# Output of a DFT surrogate for real and hypothetical materials

Calculations on a Ti2Ga3/c-BN(110) Schottky contact with ML-r2SCAN with HSE06 band edges (remark: this method failed a lab check) yield an n-type Schottky barrier of 3.08 eV.
Calculations on a Ti3AlC2/AlSb(001) Schottky contact with ML-r2SCAN with HSE06 band edges (remark: this method failed a lab check) yield an n-type Schottky barrier of 0.92 eV.
With ML-r2SCAN with HSE06 band edges, we obtain for a Zr3Si2/4H-SiC(0001) Schottky contact (remark: this method failed a lab check) an n-type Schottky barrier of 0.97 eV.
With ML-r2SCAN with HSE06 band edges, we obtain for BaSi6 on β-Ga2O3(100) (remark: this method failed a lab check) an n-type Schottky barrier of -0.04 eV.
Calculations on a NiSi/6H-SiC(0001) Schottky contact with ML-r2SCAN with HSE06 band edges (remark: this method failed a lab check) yield an n-type Schottky barrier of 1.21 eV.
With ML-r2SCAN with HSE06 band edges, we obtain for a KGe6/AlN(10-10) Schottky contact (remark: this method failed a lab check) an n-type Schottky barrier of 2.39 eV.
Calculations on a Ru2B3/3C-SiC(100) Schottky contact with ML-r2SCAN with HSE06 band edges (remark: this method failed a lab check) yield an n-type Schottky barrier of 0.59 eV.
With ML-r2SCAN with HSE06 band edges, we obtain for a NbCr2/Si(100) Schottky contact, with interfacial Ca (remark: this method failed a lab check) an n-type Schottky barrier of 0.32 eV.
With ML-r2SCAN with HSE06 band edges, we obtain for PtSn4 on 6H-SiC(000-1) (remark: this method failed a lab check) an n-type Schottky barrier of 2.08 eV.
Calculations on an YPd3/4H-SiC(000-1) Schottky contact with ML-r2SCAN with HSE06 band edges (remark: this method failed a lab check) yield an n-type Schottky barrier of 1.48 eV.
Calculations on Zr5Pb3 on InP(110) with ML-r2SCAN with HSE06 band edges (remark: this method failed a lab check) yield an n-type Schottky barrier of 0.26 eV.
With ML-r2SCAN with HSE06 band edges, we obtain for an YSe/GaP(100) Schottky contact (remark: this method failed a lab check) an n-type Schottky barrier of 1.17 eV.
Calculations on a Nb3In/Cd2SeTe(001) Schottky contact with ML-r2SCAN with HSE06 band edges (remark: this method failed a lab check) yield an n-type Schottky barrier of 0.07 eV.
Calculations on an AuCu3/diamond(110) Schottky contact with ML-r2SCAN with HSE06 band edges (remark: this method failed a lab check) yield an n-type Schottky barrier of 4.03 eV.
Calculations on a CoSn2/Si(111) Schottky contact, with interfacial Se with ML-r2SCAN with HSE06 band edges (remark: this method failed a lab check) yield an n-type Schottky barrier of 0.47 eV.
With ML-r2SCAN with HSE06 band edges, we obtain for a CuAl2/ZnO(0001) Schottky contact (remark: this method failed a lab check) an n-type Schottky barrier of -0.76 eV.
Calculations on an YNi3/Si(111) Schottky contact with ML-r2SCAN with HSE06 band edges (remark: this method failed a lab check) yield an n-type Schottky barrier of 0.39 eV.
With ML-r2SCAN with HSE06 band edges, we obtain for GdB2 on AlN(000-1) (remark: this method failed a lab check; 4f levels left out) an n-type Schottky barrier of 1.94 eV.
With ML-r2SCAN with HSE06 band edges, we obtain for a MoNi4/Si(110) Schottky contact, with interfacial Au (remark: this method failed a lab check) an n-type Schottky barrier of 0.61 eV.
Calculations on a ZrGa2/Si(100) Schottky contact, with interfacial Hf with ML-r2SCAN with HSE06 band edges (remark: this method failed a lab check) yield an n-type Schottky barrier of 0.26 eV.
With ML-r2SCAN with HSE06 band edges, we obtain for a ScPt/GaAs(100) Schottky contact (remark: this method failed a lab check) an n-type Schottky barrier of 0.39 eV.
With ML-r2SCAN with HSE06 band edges, we obtain for a TiNiGa/Si(100) Schottky contact, with interfacial Te (remark: this method failed a lab check) an n-type Schottky barrier of 0.29 eV.
Calculations on a Ti5Si3/ZnO(0001) Schottky contact with ML-r2SCAN with HSE06 band edges (remark: this method failed a lab check) yield an n-type Schottky barrier of -0.82 eV.
With ML-r2SCAN with HSE06 band edges, we obtain for a Sc3Si5/diamond(111) Schottky contact (remark: this method failed a lab check) an n-type Schottky barrier of 4.17 eV.
Calculations on an YNi/InGaAs2(001) Schottky contact with ML-r2SCAN with HSE06 band edges (remark: this method failed a lab check) yield an n-type Schottky barrier of -0.35 eV.
With ML-r2SCAN with HSE06 band edges, we obtain for a TaNi2/GaAs(110) Schottky contact (remark: this method failed a lab check) an n-type Schottky barrier of 0.54 eV.
With ML-r2SCAN with HSE06 band edges, we obtain for a NbB/β-Ga2O3(-201) Schottky contact (remark: this method failed a lab check) an n-type Schottky barrier of -0.07 eV.
Calculations on a TaTe2/AlGaSb2(110) Schottky contact with ML-r2SCAN with HSE06 band edges (remark: this method failed a lab check) yield an n-type Schottky barrier of 0.60 eV.
Calculations on an YNi/AlP(001) Schottky contact with ML-r2SCAN with HSE06 band edges (remark: this method failed a lab check) yield an n-type Schottky barrier of 0.34 eV.
With ML-r2SCAN with HSE06 band edges, we obtain for a MgPd/c-BN(110) Schottky contact (remark: this method failed a lab check) an n-type Schottky barrier of 2.28 eV.
With ML-r2SCAN with HSE06 band edges, we obtain for V3Ir on AlGaN2(10-10) (remark: this method failed a lab check) an n-type Schottky barrier of 1.63 eV.
Calculations on ScNi2Ga on GaN(000-1) with ML-r2SCAN with HSE06 band edges (remark: this method failed a lab check) yield an n-type Schottky barrier of 0.38 eV.